- ZrPt3 contact to AlN (10-10): ML-r²SCAN with HSE06 band edges (remark: this method failed a lab check) electron Schottky barrier 2.98 eV
- PdSn4 contact to 4H-SiC (0001): ML-r²SCAN with HSE06 band edges (remark: this method failed a lab check) electron Schottky barrier 1.44 eV
- LaSi on ZnO(0001): ML-r²SCAN with HSE06 band edges (remark: this method failed a lab check) electron Schottky barrier -0.60 eV
- RuZn3 contact to N-terminated diamond (100): ML-r²SCAN with HSE06 band edges (remark: this method failed a lab check) electron Schottky barrier 3.39 eV
- Zr2Rh contact to 3C-SiC (110): ML-r²SCAN with HSE06 band edges (remark: this method failed a lab check) electron Schottky barrier 0.53 eV
- Nb6C5 on AlGaAs2(001): ML-r²SCAN with HSE06 band edges (remark: this method failed a lab check) electron Schottky barrier 0.75 eV
- Nb3Os contact to Ga2AsP (001): ML-r²SCAN with HSE06 band edges (remark: this method failed a lab check) electron Schottky barrier 0.94 eV
- IrGa on InAs(110): ML-r²SCAN with HSE06 band edges (remark: this method failed a lab check) electron Schottky barrier -0.45 eV
- Hf2Ni contact to diamond (110): ML-r²SCAN with HSE06 band edges (remark: this method failed a lab check) electron Schottky barrier 4.37 eV
- YB12 on InP(001): ML-r²SCAN with HSE06 band edges (remark: this method failed a lab check) electron Schottky barrier 0.17 eV
- Re2P contact to O-terminated diamond (111): ML-r²SCAN with HSE06 band edges (remark: this method failed a lab check) electron Schottky barrier 3.41 eV
- Zr3Ga2 contact to GaN (10-10): ML-r²SCAN with HSE06 band edges (remark: this method failed a lab check) electron Schottky barrier 0.76 eV
- TiCu2Al contact to GaN (10-10): ML-r²SCAN with HSE06 band edges (remark: this method failed a lab check) electron Schottky barrier 0.66 eV
- Y2Au contact to 4H-SiC (000-1): ML-r²SCAN with HSE06 band edges (remark: this method failed a lab check) electron Schottky barrier 1.88 eV
- Er5Si3 contact to Si (100), with interfacial Y: ML-r²SCAN with HSE06 band edges (remark: this method failed a lab check; 4f levels left out) electron Schottky barrier 0.19 eV
- TiCu2Al contact to SiGe (110): ML-r²SCAN with HSE06 band edges (remark: this method failed a lab check) electron Schottky barrier 0.51 eV
- Ta2Si on SiGe(001): ML-r²SCAN with HSE06 band edges (remark: this method failed a lab check) electron Schottky barrier 0.59 eV
- NiSb on Ga2AsSb(110): ML-r²SCAN with HSE06 band edges (remark: this method failed a lab check) electron Schottky barrier 0.18 eV
- HfRu on GaP(001): ML-r²SCAN with HSE06 band edges (remark: this method failed a lab check) electron Schottky barrier 1.01 eV
- Ta2Co on Ga2AsP(001): ML-r²SCAN with HSE06 band edges (remark: this method failed a lab check) electron Schottky barrier 1.06 eV
- TiZn2 contact to Ge (110): ML-r²SCAN with HSE06 band edges (remark: this method failed a lab check) electron Schottky barrier 0.46 eV
- TaPt2 contact to GaP (100): ML-r²SCAN with HSE06 band edges (remark: this method failed a lab check) electron Schottky barrier 1.18 eV
- Zr3Ir contact to c-BN (001): ML-r²SCAN with HSE06 band edges (remark: this method failed a lab check) electron Schottky barrier 3.50 eV
- LaH2 on β-Ga2O3(100): ML-r²SCAN with HSE06 band edges (remark: this method failed a lab check) electron Schottky barrier 0.02 eV